Properties predicted by machine learning (not calculations)

Crystal, Space group, Functional, Permittivity at 633 nm (ε1)
Mg7Ga2Al2, C2/m, ML-r²SCAN, -34.1
BiAs2O6, Cmcm, ML-r²SCAN, 3.8
HoRh4Si2, Pnma, ML-r²SCAN, 0.5
W2V3C2, C2/m, ML-r²SCAN, 2.9
AgBiGa4Se8, R3m, ML-r2SCAN+rVV10, 11.2
CrMnB4, P6/mmm, ML-r²SCAN, 2.5
Pt3Pd3In, R-3m, ML-r²SCAN, -11.8
Li6MgPd12, R-3, ML-r²SCAN, -7.6
Cu6Zn2Al3, R-3m, ML-r²SCAN, -8.5
Sc2Pt4AlSi, Amm2, ML-r²SCAN, 8.7
Er, Im-3m, ML-r²SCAN, -1.4
La6CaAs2Te3, C2/m, ML-r²SCAN, 4.0